Surrogate-model predictions

Ti$_4$O$_5$(100) [I4/m]/Th$_2$N$_2$Te(101) [I4/mmm] stack by ML-r2SCAN+rVV10 (remark: this method failed a lab check: work of separation) → work of separation W$_{sep}$ 2.05 J/m²